Note: every value here is a machine-learned estimate of the named method's result; none was calculated or measured. Some random noise has been added.

For an interstitial Fe atom immediately neighbouring As at a site normally held by Ge in SiGe, we find the ML-predicted HSE06 binding energy (drop in energy from two distant neutral defects to one neutral pair) to be 0.4 eV.
Property: interface segregation energy; system: interstitial Fe at the interface of Ge(110) with an overlayer of ScSi (remark: an idealized interface); ML-predicted r2SCAN value: -2.6 eV.
Entry for the 1NN complex of a single Au interstitial with a single O interstitial in germanium: ML-predicted HSE06 binding energy (cost of moving the two defects far apart, all species neutral) = 0.4 eV.
Property: interface segregation energy (referenced to the dopant inside the semiconductor, negative if the best interface site attracts it); system: the O_i defect at the buried interface of TaSi2-covered SiGe(110) (remark: an idealized interface); ML-predicted r2SCAN value: about -0.5 eV.
The neutral-pair binding energy (positive when the pair is more stable than its separate neutral parts) for a single As atom replacing O and Te substituting for O on neighbouring sites in α-quartz SiO2, according to ML-predicted HSE06, is about 1.13 eV.
For the relaxed work of separation (cost per unit area of detaching the film, with the impurity on the more favourable face) of a film of Pb(111) on Al-ended Ti2AlC(0001) (211 MAX structure) with 8.3 atoms/nm² of O at the interface (remark: not checked against measurements), ML-predicted r2SCAN yields 0.3 J/m2.
Applied to the Cu interstitial paired with an extra Ni atom between lattice sites at nearest-neighbour distance in wurtzite ZnO, ML-predicted HSE06 gives the association energy (energy released on pairing, with all species neutral) as about 0.77 eV.
Modelling Pd(111) in contact with rock salt-type TiN(001) across an interface containing C at an areal density of 4.5 nm^-2 (remark: not checked against measurements) with ML-predicted r2SCAN, one finds that the separation energy per unit area (after relaxation, impurity kept on the side that minimizes the energy) is 1.14 J/m².
